Surrogate-model predictions

4H-SiC, S_C substitutional defect directly beside one Na atom in an interstitial position / ML-estimated HSE06 / E_B (neutral): 0.46 eV
monoclinic HfO2 (P21/c), copper on the hafnium site next to substitutional yttrium on the hafnium sublattice / estimated HSE06 / binding energy (positive if they attract) (Cu_Hf(-1) + Y_Hf(-1) → Cu_Hf–Y_Hf(-2)): 0.24 eV
α-Al2O3 (R-3c), Hf_Al-N_i complex / ML-HSE06 / binding energy (positive if they attract) (between neutral defects): 4.59 eV
bixbyite In2O3, nearest-neighbor pair of a Na interstitial and In at an O site / ML-predicted HSE06 / equilibrium binding energy at the conduction band's bottom: 0.72 eV
monoclinic ZrO2 (P21/c), La replacing a Zr atom next to a Zr vacancy / ML-HSE06 / binding energy (positive if they attract) (Fermi level at mid-gap): -0.16 eV
wurtzite AlN, Al at a site normally held by N adjacent to Hf at a site normally held by Al / ML-estimated HSE06 (remark: shallow levels aren't counted) / position of the -1/-2 level above the VBM: 5.59 eV
c-Si, Pd on Si's site next to interstitial Cl / surrogate HSE06 / binding energy of the +1 complex: 0.98 eV
α-quartz SiO2, iodine substituting for oxygen next to a potassium interstitial / surrogate HSE06 / complex binding energy with E_F at the valence band's top: -1.12 eV
wurtzite ZnO, tin on the zinc site next to an oxygen interstitial / surrogate HSE06 / defect-pair binding energy for Sn_Zn(+2) + O_i(0) → Sn_Zn–O_i(+2): 0.02 eV
monoclinic Ga2O3, Ga vacancy beside Ag at a Ga site / surrogate HSE06 (remark: shallow levels aren't counted) / (+2/+1) level measured from the valence band maximum: 0.43 eV